{"formula": "SnGeSi2", "sg": "I-42d", "case": "at 300 K", "xc": "ML-DFT (r2SCAN)", "isotope-pure lattice thermal conductivity (LTC) [W/m·K]": 70}
{"formula": "V2ZnAg2O6F2", "sg": "P1", "case": "at 300 K", "xc": "ML-DFT (r2SCAN)", "isotope-pure lattice thermal conductivity (LTC) [W/m·K]": 0.97}